Rough figures, taken from calculations and perturbed at random

monoclinic HfO2, N_i interstitial beside an extra, interstitial nitrogen atom; approximate HSE06 (remark: N_i–N_i(+6) may not be converged; N_i can rearrange into a lower defect); charge-conserving binding energy for N_i(+3) + N_i(+3) → N_i–N_i(+6) -1.43 eV
β-Ga2O3 [C2/m], Si on Ga's site next to a vacancy of Ga; approximate HSE06 (remark: the host may rearrange around Si_Ga–v_Ga(+1); Si_Ga–v_Ga can rearrange into a lower defect; v_Ga can rearrange into a lower defect); energy lowering upon pairing, Si_Ga(+1) + v_Ga(0) → Si_Ga–v_Ga(+1) 0.94 eV
wurtzite GaN [P63mc], substitutional C on the N sublattice next to a F_i interstitial; approximate HSE06 (remark: C_N–F_i can rearrange into a lower defect; F_i can rearrange into a lower defect); energy released by the reaction C_N(-1) + F_i(-1) → C_N–F_i(-2) -0.36 eV
beta-SiC, extra, interstitial H atom beside N substituting for C; approximate HSE06; binding energy (positive if they attract) (Fermi level at the valence band's top) -0.63 eV